Crystal  Space group  Theory  Result
CoIrZnGa  P312  ML-r²SCAN  reflectivity at 650 nm 60.0 %
LuZnNi2  Pmma  ML-r²SCAN  maximum atomic magnetic moment μ_max 0.159 μ_B
Hf7Sb2As2  Imm2  ML-r²SCAN  lowest of the three principal unscreened plasma energies 1.94 eV
TlBi25O39  P1  ML-r2SCAN+rVV10  atomic volume 16.5 A^3/atom